AgAuZn5 (No. 123) by ML-DFT (r2SCAN) → predicted bandgap energy 0.00 eV
Cu2Ti3O8 (No. 12) by ML-r²SCAN+U → predicted bandgap energy 1.93 eV
Mg2Pt6B (No. 189) by ML-DFT (r2SCAN) → predicted bandgap energy 0.00 eV
In2PtGa (No. 160) by ML-r²SCAN+rVV10 → predicted bandgap energy 0.00 eV
Nb7AlSi7Au9 (No. 139) by ML-DFT (r2SCAN) → predicted bandgap energy 0.00 eV
V2Rh3Ti5 (No. 72) by ML-DFT (r2SCAN) → predicted bandgap energy 0.00 eV
Hf6V5Sn4Se18S12 (No. 1) by ML-r²SCAN+rVV10 → predicted bandgap energy 0.04 eV
Ac2BeGaB2N5 (No. 1) by ML-r²SCAN+rVV10 → predicted bandgap energy 0.87 eV